Estimates for ideal, clean interfaces

According to ML-estimated r2SCAN+rVV10, an orthorhombic BaAg2(112)/orthorhombic FeAl3Si2(110) stack has a work of separation per unit area of 1.73 J/m2. At the ML-estimated r2SCAN+rVV10 level, an orthorhombic CaTi2O4(001)/trigonal IrGe4(10-11) stack shows a work of separation per unit area of 1.59 J/m2. According to ML-estimated r2SCAN+rVV10, a cubic SrTl(100)/cubic SrPd2(110) stack has a work of separation per unit area of 2.24 J/m2. At the ML-estimated r2SCAN+rVV10 level, a cubic LaPb3(100)/rhombohedral CrI3(0001) stack (remark: this method failed a lab check: work of separation) shows a work of separation per unit area of 0.72 J/m2. According to ML-estimated r2SCAN+rVV10, a hexagonal LaZn5(11-21)/β-W(110) stack has a work of separation per unit area of 3.48 J/m2. According to ML-estimated r2SCAN+rVV10, Fm-3m Au(111) on R-3c LaCuO3(11-20) has a work of separation per unit area of 1.39 J/m2. According to ML-estimated r2SCAN+rVV10, a hexagonal Mn5Ge3(10-10)/β-W(110) stack has a work of separation per unit area of 4.39 J/m2. According to ML-estimated r2SCAN+rVV10, I4/mmm KAgO(101) on P63/mmc MoTe2(0001) has a work of separation per unit area of 0.24 J/m2. At the ML-estimated r2SCAN+rVV10 level, I4/mmm TiH2(101) on P63/mmc Ta3AlC2(0001) shows a work of separation per unit area of 4.29 J/m2. According to ML-estimated r2SCAN+rVV10, a tetragonal CoPt(101)/cubic KCl(110) stack (remark: this method failed a lab check: work of separation) has a work of separation per unit area of 0.52 J/m2. At the ML-estimated r2SCAN+rVV10 level, Pmmn Cu3Ge(001) on Pm-3m YbIn(100) shows a work of separation per unit area of 2.25 J/m2. According to ML-estimated r2SCAN+rVV10, a bcc Na(111)/trigonal TiSe2(0001) stack has a work of separation per unit area of 1.27 J/m2. According to ML-estimated r2SCAN+rVV10, a trigonal Ta2C(0001)/monoclinic Ca3V2O8(11-2) stack (remark: this method failed a lab check: work of separation) has a work of separation per unit area of 2.32 J/m2. According to ML-estimated r2SCAN+rVV10, P-6m2 MoP(10-10) on Pm-3m Fe4N(111) has a work of separation per unit area of 4.46 J/m2. According to ML-estimated r2SCAN+rVV10, a tetragonal Hf2Si(001)/tetragonal CuGaSe2(110) stack (remark: this method failed a lab check: work of separation) has a work of separation per unit area of 2.77 J/m2. At the ML-estimated r2SCAN+rVV10 level, a cubic TaIr3(110)/rhombohedral NaLuS2(10-14) stack (remark: this method failed a lab check: work of separation) shows a work of separation per unit area of 2.34 J/m2. At the ML-estimated r2SCAN+rVV10 level, a cubic Ir(110)/hexagonal Nb2GaC(0001) stack shows a work of separation per unit area of 6.49 J/m2. At the ML-estimated r2SCAN+rVV10 level, Fm-3m HfN(100) on Fm-3m YH2(111) shows a work of separation per unit area of 1.73 J/m2. According to ML-estimated r2SCAN+rVV10, P6/mmm AlB2(10-12) on P212121 BaGeO3(001) (remark: this method failed a lab check: work of separation) has a work of separation per unit area of 1.1 J/m2. At the ML-estimated r2SCAN+rVV10 level, a cubic Co2MnSi(110)/tetragonal SnO2(110) stack (remark: this method failed a lab check: work of separation) shows a work of separation per unit area of 1.69 J/m2. According to ML-estimated r2SCAN+rVV10, a tetragonal Cu2ZnSiTe4(110)/orthorhombic LaYO3(100) stack has a work of separation per unit area of 0.83 J/m2. According to ML-estimated r2SCAN+rVV10, Co(0001) in contact with Ti2N(110) (remark: this method has passed no lab check, and failed one on pairs that react) has an interface separation energy of 3.61 J/m2. At the ML-estimated r2SCAN+rVV10 level, Sr(001) on TaC(001) (rock salt structure) (remark: this method has passed no lab check, and failed one on pairs that react) shows an interface separation energy of 1.38 J/m2. At the ML-estimated r2SCAN+rVV10 level, a tetragonal Ta2Se(001)/monoclinic Sc2Si2O7(110) stack (remark: this method failed a lab check: work of separation) shows a work of separation per unit area of 0.39 J/m2.